Estimated by a model fitted to DFT

- monoclinic gallium sesquioxide, defect pair of Sn substituting for Ga and a Ni interstitial defect: ML-HSE binding energy (positive if they attract) (Fermi level at mid-gap) -0.92 eV
- wurtzite aluminium nitride, defect pair of Cl substituting for N and a Cr interstitial defect: estimated HSE (remark: shallow levels aren't counted) transition level below conduction band (+4/+3) 4.4 eV